Surrogate-model predictions

ML-predicted r2SCAN+rVV10 predicts that P4/mmm FePd(101) on top of P6<sub>3</sub>/mmc SrAgP(10-12) (remark: this method failed a lab check: work of separation) has a work of separation of 2 J/m².
ML-predicted r2SCAN+rVV10 predicts that P-6m2 TaN(10-10) on top of R-3m Sb(0001) has a work of separation of 0.5 J/m².
ML-predicted r2SCAN+rVV10 predicts that Pnma Cr<sub>3</sub>C<sub>2</sub>(001) on top of Fd-3m YIr<sub>2</sub>(100) has a work of separation of 4.5 J/m².
ML-predicted r2SCAN+rVV10 predicts that Fm-3m Ag(111) on top of P-3c1 Mg<sub>4</sub>Nb<sub>2</sub>O<sub>9</sub>(0001) (remark: this method failed a lab check: work of separation) has a work of separation of 0.8 J/m².
ML-predicted r2SCAN+rVV10 gives P6<sub>3</sub>/mmc Mo<sub>2</sub>GaC(0001) on top of R3c BiAlO<sub>3</sub>(11-20) (remark: this method failed a lab check: work of separation) a work of separation of 3.2 J/m².
ML-predicted r2SCAN+rVV10 gives P4/mmm TaRu(110) on Fm-3m NbC(100) a work of separation of 3.8 J/m².
ML-predicted r2SCAN+rVV10 predicts that P4/mmm MnIr(110) on top of F-43m ScPdSb(110) (remark: this method failed a lab check: work of separation) has a work of separation of 3.1 J/m².
ML-predicted r2SCAN+rVV10 gives Fm-3m ZrO<sub>2</sub>(110) on top of Pbca HfO<sub>2</sub>(010) a work of separation of 2.1 J/m².
ML-predicted r2SCAN+rVV10 predicts that Fm-3m DyH2(111) on Cmcm TaB(010) has a work of separation of 3.1 J/m².
ML-predicted r2SCAN+rVV10 predicts that P4<sub>2</sub>/mnm RuO<sub>2</sub>(101) on top of Fm-3m Ni(111) has a work of separation of 2.6 J/m².
ML-predicted r2SCAN+rVV10 predicts that P6<sub>3</sub>/mmc Pt<sub>2</sub>Si<sub>3</sub>(0001) on top of P-3m1 Ho<sub>2</sub>O<sub>2</sub>Se(0001) (remark: this method failed a lab check: work of separation) has a work of separation of 2.5 J/m².
ML-predicted r2SCAN+rVV10 predicts that P6<sub>3</sub>/mmc Er(10-10) on top of P2<sub>1</sub>/c TaON(100) (remark: this method failed a lab check: work of separation) has a work of separation of 3.1 J/m².
ML-predicted r2SCAN+rVV10 predicts that P4/mbm Nb3Si2(100) on R-3m Ba2NF(0001) (remark: this method failed a lab check: work of separation) has a work of separation of 1.2 J/m².
ML-predicted r2SCAN+rVV10 predicts that P6<sub>3</sub>/mmc Zr(10-10) on top of P6<sub>3</sub>/mmc CrSb(0001) has a work of separation of 3 J/m².
ML-predicted r2SCAN+rVV10 predicts that Cmcm ZrGe<sub>2</sub>(010) on top of P4/nmm Ba<sub>2</sub>OTe(001) (remark: this method failed a lab check: work of separation) has a work of separation of 0.6 J/m².
ML-predicted r2SCAN+rVV10 gives Pm-3m ScAl<sub>3</sub>(110) on top of R-3c RhF<sub>3</sub>(10-14) (remark: this method failed a lab check: work of separation) a work of separation of 4.6 J/m².